Estimated by a model fitted to DFT

According to surrogate HSE06, diffusing Ti interstitials in charge state +4 in SiC [P63mc] (4H) has a hopping barrier for long-range diffusion of 2.49 eV.

At the ML-estimated HSE06 level, Fe on Zn moving with a neighbouring V_Zn with charge +1 in ZnTe [F-43m] (zinc-blende) shows a migration barrier of 1.55 eV.

According to ML-r2SCAN, Ni migration by the vacancy mechanism in BAs [F-43m] (zinc-blende, on B's site, paired with a vacancy of B, charge 0) has an activation energy for migration of 3.38 eV.

At the ML-predicted r2SCAN level, migration of interstitial W in InGaZnO4 [P2/m] (ordered crystalline, charge +3) shows a hopping barrier for long-range diffusion of 1.24 eV.

At the estimated r2SCAN level, the +1 state of vacancy-mediated Nb_Zn (V_Zn partner) in ZnS (zinc-blende) shows a migration barrier of 1.81 eV.

At the estimated HSE06 level, the +3 state of diffusing B interstitials in InGaAs2 (ordered zinc-blende) shows an activation energy for migration of 1.23 eV.

According to ML-estimated r2SCAN, the interstitial Br atom, q = -1 in Y3Al5O12 (garnet) has a migration barrier of 1.02 eV.

According to ML-HSE06, the As_O-V_O pair, q = +1 in θ-Al2O3 has an activation energy for migration of 3.03 eV.